crystal; symmetry; method; result
TiInSnBiF12; P-42_1m; ML-r2SCAN+U; longitudinal sound velocity 3.90 km s⁻¹
C7H5Br2O2I; P21/m; ML-r2SCAN+rVV10; density of states effective mass of holes 5.1 m0